Properties predicted by machine learning

| Crystal | Symmetry | Case | Functional | Ionization potential (IP) [eV] |
|---|---|---|---|---|
| Mg1 O2 Ru1(010) surface | No. 11 | from the bulk band edges | ML-HSE06 | 3.9 |
| ZnSnSb2 | I-42d | (110) surface, from the bulk band edges | ML-HSE06 | 4.8 |
| C1 Ge1 O7 Sc1 Y1(001) surface | No. 2 | from the bulk band edges | ML-HSE06 | 8.3 |
| YGe3PPd3Se6S6 | C2/m | (10-1) surface, from the bulk band edges | ML-HSE06 | 6.3 |
| Ba1 O2 Sr1(101) surface | No. 141 | from the bulk band edges | ML-HSE06 | 3.9 |
| NaScP$_2$O$_7$ (sodium scandium diphosphate) | No. 14 | (100)-oriented surface, from the bulk band edges | ML-r2SCAN | 7.7 |
| Pb6SiO8 | F-43m | (111) surface, from the bulk band edges | ML-r2SCAN | 5.2 |
| CuNi2(AsO4)2 | P21/c | (100) surface, from the bulk band edges | ML-r2SCAN+U | 7.9 |
| BaTiO3 | P21/c | (10-2) surface, from the bulk band edges | ML-HSE06 | 6.5 |
| Cu1 Se3 Sr1 Y1(011) surface | No. 63 | from the bulk band edges | ML-r2SCAN+rVV10 | 5.5 |
| O5 Pd1 Si2(11$\bar{2}$) surface | No. 15 | from the bulk band edges | ML-r2SCAN+rVV10 | 6.9 |
| MgGa$_2$Se$_4$ (magnesium gallium selenide) | No. 10 | (110)-oriented surface, from the bulk band edges | ML-r2SCAN+rVV10 | 6.1 |
| Br6 Ca1 Cs4(01$\bar{1}$8) surface | No. 167 | from the bulk band edges | ML-HSE06 | 6.3 |
| Sr2NiMoO6 | Fm-3m | (110) surface, from the bulk band edges | ML-HSE06 | 7.1 |
| Ba3ZrS5 | I4/mcm | (101) surface, from the bulk band edges | ML-r2SCAN+rVV10 | 5.1 |
| Ba1 K3 Sb4 Y1 Zr1(001) surface | No. 1 | from the bulk band edges | ML-HSE06 | 2.7 |
| MnS (manganese(II) sulfide) | No. 65 | (061)-oriented surface, from the bulk band edges | ML-r2SCAN+rVV10 | 5.1 |
| Ba3Sr3V2B2S14 | Pmn21 | (120) surface, from the bulk band edges | ML-HSE06 | 6.0 |
| Cu1 O6 Pt2 Sr1(001) surface | No. 82 | from the bulk band edges | ML-r2SCAN | 4.5 |
| Li2GeS3 | Imm2 | (051) surface, from the bulk band edges | ML-r2SCAN+rVV10 | 5.9 |
| Ge1 Mg3 Te4(114) surface | No. 121 | from the bulk band edges | ML-r2SCAN+rVV10 | 5.1 |
| Cu1 La2 Lu1 Te5(010) surface | No. 36 | from the bulk band edges | ML-HSE06 | 5.1 |
| BaWO$_4$ (barium tungstate) | No. 141 | (001)-oriented surface, from the bulk band edges | ML-r2SCAN | 7.6 |
| Al1 Fe3 La8 O18(110) surface | No. 215 | from the bulk band edges | ML-r2SCAN | 4.2 |
| AlVO$_4$ (aluminium vanadate) | No. 63 | (112)-oriented surface, from the bulk band edges | ML-r2SCAN+U | 8.5 |
| As1 Ga1 In2 S6(20$\bar{1}$) surface | No. 11 | from the bulk band edges | ML-r2SCAN+rVV10 | 6.2 |
| GdScO3 | Ibca | (110) surface, from the bulk band edges | ML-r2SCAN | 5.4 |
| In2 S1 Te2(130) surface | No. 44 | from the bulk band edges | ML-HSE06 | 6.5 |
| TiO$_2$ (titanium dioxide) | No. 14 | (001)-oriented surface, from the bulk band edges | ML-r2SCAN | 7.8 |
| InPO$_4$ (indium phosphate) | No. 82 | (100)-oriented surface, from the bulk band edges | ML-HSE06 | 10.3 |
| Al4 As5 In1(312) surface | No. 82 | from the bulk band edges | ML-HSE06 | 5.7 |
| Co3 Mn4 O14(0001) surface | No. 146 | from the bulk band edges | ML-r2SCAN+U | 8.4 |